A fitted model's guesses for materials that may not exist (not calculations):

* (001)-oriented Ca<sub>6</sub>Mg<sub>2</sub>Al<sub>5</sub>Ni<sub>12</sub>Ge<sub>11</sub> surface (P-4m2): ML-r²SCAN surface formation energy 1.1 J m-2
* (11-20)-oriented HgAlTeBr surface (P3m1): ML-r2SCAN+rVV10 surface formation energy 0.3 J m-2
* MgHg2 (P4/nmm), (111) surface: ML-r²SCAN surface formation energy 0.4 J m-2
* Hf4OP (P21/c), (010) surface: ML-r²SCAN surface formation energy 2.0 J m-2
* (112)-oriented ordered MnRh<sub>2</sub>Sn<sub>0.5</sub>Ge<sub>0.5</sub> surface (P4/mmm): ML-r²SCAN surface formation energy 1.5 J m-2
* (211)-oriented TiAg<sub>2</sub>Al<sub>5</sub> surface (I4/mmm): ML-r²SCAN surface formation energy 1.3 J m-2
* (112)-oriented BaCa<sub>6</sub>Zn<sub>8</sub>Ga<sub>4</sub>Pt<sub>10</sub> surface (P4mm): ML-r²SCAN surface formation energy 1.0 J m-2
* (11-1)-oriented La<sub>2</sub>Zn<sub>2</sub>CuF<sub>12</sub> surface (C2/c): ML-r²SCAN surface formation energy 0.5 J m-2